orthorhombic K₂BiSi₂NbO₉ (Pmm2, orthorhombic) was studied in ML-hybrid DFT (HSE06), where its estimated band gap equals 4.88 eV.

Within ML-hybrid DFT (HSE06), cubic BaSrMgNbO₆ (F4̄3m, cubic) is found to have an estimated band gap of 0.00 eV.